# Surrogate-model predictions for real and hypothetical materials (not simulated directly)

Formula & Symmetry & Case & Functional & Remark & Result \\
\hline
hexagonal PtSb (10$\bar{1}$0) on 413 MAX phase AlTi$_4$N$_3$ (0001) & - & - & ML-r2SCAN+rVV10 & this method failed a lab check & work of separation W$_{sep}$ 3.31 J/m² \\
amorphous Ba45Si27La28 oxynitride with 50% N & - & - & ML-r2SCAN+rVV10 & a learned potential made the glass & per-atom formation energy -2.23 eV per atom \\
RbHf$_2$Sb$_3$O$_{12}$ & R$\bar{3}$c & - & ML-DFT-r2SCAN & - & formation energy per atom -2.29 eV per atom \\
SrHf$_6$Sc$_6$SiN$_{11}$ & Cmcm & - & ML-DFT-r2SCAN & - & estimated band gap 0.00 eV \\
TaS$_2$/1L HfSe$_2$ junction & - & - & ML-r2SCAN+rVV10 & - & unrelaxed interfacial cleavage energy 0.26 J/m² \\
InGaS & Cmcm & - & ML-r2SCAN+rVV10 & - & estimated band gap 0.00 eV \\
amorphous In45Sn27Zn16Ga12 oxide & - & - & ML-r2SCAN+rVV10 & a learned potential made the glass & density 6.49 g/cm^3 \\
Ba2MgFe2HgO6 & P4/mmm & at 300 K & ML-DFT-r2SCAN & - & κ$_L$ (isotopically pure) 3.02 W m⁻¹ K⁻¹ \\